Machine-learning estimates for possibly hypothetical materials (not first-principles results)

Compound  Symmetry  System  Functional  Remark  Result
crystalline ZrHfN₂/amorphous ZrO₂  -  -  ML-DFT (r2SCAN)  a learned potential made the glass  unrelaxed work of adhesion 2.56 J m-2
Mn2MoSe6  Fdd2  Mn and Mo on each other's sites, charge: 0  ML-r2SCAN+rVV10  -  energy required to interchange two atoms on nearby lattice sites 0.79 eV
amorphous Zr77Sc23 oxide  -  -  ML-r2SCAN+rVV10  a learned potential made the glass  formation energy per atom -3.70 eV per atom
(2 1 1)-oriented cubic Er₃Au₃Sb₄ surface  I4̄3d, cubic  -  ML-r2SCAN+rVV10  4f levels left out  IP 4.55 eV
amorphous Dy₂Si₂O₇ on 1L-WSe₂  -  -  ML-r2SCAN with hybrid band edges  a learned potential made the glass; this method failed a lab check; 4f levels left out  conduction band offset (Dy₂Si₂O₇ relative to WSe₂) 2.15 eV
(43̄1̄1)-oriented rhombohedral Lu₃Ni₄ surface  R3̄, rhombohedral  -  ML-r2SCAN+rVV10  -  vacuum work function 3.50 eV
(101̄0)-oriented hexagonal Lu₄O₅ surface  P6₃/mmc, hexagonal  -  ML-DFT (r2SCAN)  -  vacuum work function 3.03 eV
trigonal Ga₇BiP₇Pt₇Rh₃  P3̄1m, trigonal  -  ML-DFT (r2SCAN)  -  predicted band gap E_g 0.00 eV
a-Ge₁₆.₁Bi₁₄.₃Ta₄.₅O₆₅  -  -  ML-r2SCAN+rVV10  a learned potential made the glass  formation energy per atom -1.80 eV per atom
orthorhombic Sr₃Mg₂In₉  Immm, orthorhombic  -  ML-DFT (r2SCAN)  -  enthalpy of formation -0.41 eV per atom
rocksalt magnesia  -  lithium-on-magnesium substitution  an ML model of the study of a defect (r2SCAN, against HSE06's band edges, with one trapped carrier's self-interaction removed)  further charges may be stable  E_form (mid-gap Fermi level, growth conditions favoring the defect) -0.85 eV
amorphous Ge10As18Se72  -  -  ML-r2SCAN+D3  a learned potential made the glass  formation energy per atom -0.05 eV per atom
Bi3AlO6  Cmc21  -  ML-DFT (r2SCAN)  without LO-TO splitting  maximum zone-center phonon frequency (no LO-TO splitting) 747 cm^-1
triclinic Sr₄AlFeRh₆O₁₆  P1, triclinic  at T = 300 K  ML-DFT (r2SCAN)  -  lattice thermal conductivity without isotope scattering 5.6 W/(m·K)
Sr6Hf2Zr4Pb3Se21  Immm  Sr migration by the interstitial mechanism, charge: 2, path: the easiest  ML-r2SCAN on a learned potential's paths  -  barrier height for migration 1.02 eV
triclinic SrY₂Si₃O₁₀  P1̄, triclinic  sulfur-on-oxygen substitution  ML-r2SCAN with HSE06 band edges  further charges may be stable  trap level E_t − E_v (+/0) 1.55 eV
monolayer ZrSe2 on TiS2  -  -  ML-r2SCAN+rVV10  -  rigid work of separation 0.24 J m-2
Th2Fe3NiSb2As  P-6m2  -  ML-DFT (r2SCAN)  -  predicted band gap E_g 0.00 eV
Imma SiB3(110) on P-43m Cu3NbSe4(110)  -  -  ML-r2SCAN+rVV10  this method failed a lab check  work of separation W_sep 1.50 J m-2
crystalline ZrSnN₂/amorphous Al₂O₃  -  -  ML-DFT (r2SCAN)  a learned potential made the glass  unrelaxed work of adhesion 1.26 J m-2
(1 0 0)-oriented tetragonal Y₃Ir₂In surface  P4/mmm, tetragonal  -  ML-DFT (r2SCAN)  -  vacuum work function 3.50 eV
monoclinic CaAgHgGeSe₂S₂  P2, monoclinic  silver monovacancy  ML-hybrid DFT (HSE06)  further charges may be stable  trap level E_t − E_v (0/-) 0.11 eV
Ta2Si2InSb  P21  -  ML-DFT (r2SCAN)  -  predicted band gap E_g 0.00 eV
tetragonal Au₂SbP₂  I4/mmm, tetragonal  -  ML-DFT (r2SCAN)  -  enthalpy of formation 0.06 eV per atom
Pr2Cr3Ge5  Ibam  -  ML-DFT-PBEsol  -  bulk modulus K 117 GPa
Zn2SiS2  Cm  -  ML-HSE06+D3  -  ε_s 9.2
rhombohedral CaSnF₆(011̄2) with a cubic Ir(111) overlayer  -  -  ML-r2SCAN+rVV10  this method failed a lab check  work of separation W_sep 0.49 J m-2
amorphous Sb46B54  -  -  ML-r2SCAN with HSE06's shift  a learned potential made the glass; this method failed a lab check  predicted Tauc gap energy E_T 1.29 eV
ScSb3Se6  Pmn21  -  ML-DFT (r2SCAN)  -  enthalpy of formation -0.68 eV per atom
triclinic Y₁₃Mg₂  P1̄, triclinic  -  ML-DFT (r2SCAN)  -  shear modulus of elasticity 22.4 GPa
monoclinic V₂Sb₃F₁₀  Cm, monoclinic  at T = 300 K  ML-r2SCAN+rVV10  -  lattice thermal conductivity without isotope scattering 1.56 W/(m·K)
SnGdFeTiO6  P21  -  ML-HSE06, on the structure from r2SCAN  -  high-frequency dielectric constant (HSE06) 5.75